Learned estimates of DFT results (not first-principles results)

Calculations on Mg8Ti3Zn4Pt15 (space group P4/mmm) with ML-r²SCAN yield a heat of formation of -0.87 eV per atom.
Calculations on an isolated Sn impurity in hafnium (space group P63/mmc) with ML-r²SCAN yield an enthalpy of solution from the pure element of -0.83 eV.
With ML-HSE, we obtain for Si18.6Y11Mg8.3O62 glass (remark: a learned potential made the glass) a predicted Eg including tail states of 5.63 eV.
Calculations on a SrZrxSn1−xO3 (x = 0.75)/BaxSr1−xTiO3 (x = 0.5) heterostructure on PbHf0.75Ti0.25O3(001) with an ML model of a dielectric-dependent hybrid+SOC (remark: this method failed a lab check) yield a CBM of the second layer relative to the first layer of -2.25 eV.